ML estimates for possibly hypothetical materials (not first-principles results)

CoAl/Si (110) contact, with Te segregation
functional: ML-r²SCAN with HSE06 band edges
remark: this method failed a lab check
n-SBH: 0.3 eV

MgAg/AlN (0001) contact
functional: ML-r²SCAN with HSE06 band edges
remark: this method failed a lab check
n-SBH: 2.5 eV

VNi2 on ZnO(0001)
functional: ML-r²SCAN with HSE06 band edges
remark: this method failed a lab check
n-SBH: -0.7 eV

crystalline HfSc electrode on ZrO2
functional: ML-r2SCAN
remark: a learned potential made the glass
work of separation W_sep without relaxation: 5.0 J/m2

monoclinic FePdP4O12 [C2/c]
functional: ML-r²SCAN+U and HSE06
static relative permittivity: 5.3

tetragonal Be3CuSe4 [I-42m]
functional: ML-r2SCAN
estimated band-gap energy: 0.0 eV

amorphous S25Si17Ge58
functional: an ML model of a learned potential
mass density (ρ): 3.8 g cm⁻³

monoclinic AgPd3B [C2/m]
functional: ML-r2SCAN
estimated band-gap energy: 0.0 eV

crystalline Ti3WN4 electrode on Al2O3, interfacial oxygen 7 nm⁻²
functional: ML-r2SCAN
remark: a learned potential made the glass
work of separation W_sep without relaxation: 3.8 J/m2

monoclinic Nb2CoS6 [C2/m], (11-1) face
functional: ML-r2SCAN
surface formation energy: 0.2 J/m2

Fe6Ni3Pd2Pt [P4/mmm]
functional: ML-r2SCAN
incompressibility: 192 GPa

amorphous Sc0.4La0.3Ta0.22Sr0.08O1.68
functional: ML-r2SCAN
remark: a learned potential made the glass
static dielectric constant: 21